Estimates, from a fitted model

For each compound: ML-estimated modulus of compression [GPa]; ML-estimated energy of formation [eV/atom]
Ga4SiC4 = 155 0.07
NdV₂ = 75 0.08
hexagonal K₂O₄Os (P6̄2m, no. 189) = 42.2 -1.6
CaFI = 24.4 -3.0
Ge₃O₇SZn = 68 -1.8
BiLiSr = 33.7 -0.9
NbCr2RhC9O16 = 28.0 -1.4
tetragonal neodymium orthoantimonate (I4₁/a, no. 88) = 135 -2.7
BaPt₂S₅ = 51 -0.9
Er₀.₁Lu₀.₉ = 47.9 -0.12
Cl₇Sb₆ = 17.5 -0.62
AlGdS₃ = 78 -1.8
Ni0.185Zn0.555Mn0.18Ca0.08Al1.99O4 (Fd-3m) = 214 -3.1
CsF₃Zn = 43.3 -2.9
H₂MnO₅V = 50 -1.8
Ti₀.₃Ta₂.₇B₂ = 275 -0.75